| Formula | Symmetry | Case | Method | Remark | Result |
|---|---|---|---|---|---|
| Ta3NiAgBW | P21/m | - | ML-r2SCAN, quasi-harmonic to first order | - | mean linear thermal expansion coefficient at 300 K from r2SCAN 7.0 ×10⁻⁶ K⁻¹ |
| Cu2ZnSiS4 | I-42m | interstitial H, in the growth that favours it most | ML-r2SCAN with HSE06 band edges | further charges may be stable | defect formation energy with E_F halfway between the VBM and CBM 2.06 eV |
| CeDy3Mg | #12 | - | ML-r2SCAN meta-GGA | - | incompressibility 38.2 GPa |
| Cu3VSe4 (110)/Si (111) heterointerface, lattice match 3 | - | - | ML-r2SCAN+rVV10 with HSE06 band edges | - | valence band offset of Cu3VSe4 with respect to Si -0.45 eV |
| Mg3Sc13Pt6Rh | R3m | (01-15) surface | ML-r2SCAN meta-GGA | - | E_vac − E_F 3.27 eV |
| Rb2ZrSi3O9 | #176 | - | ML-HSE06 hybrid DFT | - | ε_∞ 2.63 |
| amorphous CaO-SrO (45 mol% SrO, balance CaO) | - | - | ML-r2SCAN meta-GGA | a learned potential made the glass | static k value 13.7 |
| LaMoN3 | R3c | - | ML-r2SCAN meta-GGA | - | isotopically pure average lattice thermal conductivity at 300 K (r2SCAN, BTE) 5.7 W m-1 K-1 |
| amorphous Ge27Si31S42 | - | - | ML-r2SCAN+rVV10 | a learned potential made the glass | mass density (ρ) 2.83 g/cm3 |
| Ta2Te3 (20-1) on BaS3 (001), lattice match 2 | - | - | ML-r2SCAN+rVV10 | this method failed a lab check | W_sep 0.22 J m-2 |
| amorphous Te22Sb23Se55 | - | - | an ML model of a learned potential | - | mass density (ρ) 5.21 g/cm3 |
| C24H20Cl2N4 | P-1 | - | ML-r2SCAN meta-GGA | - | electronic dielectric permittivity ε_el (r2SCAN meta-GGA) 3.17 |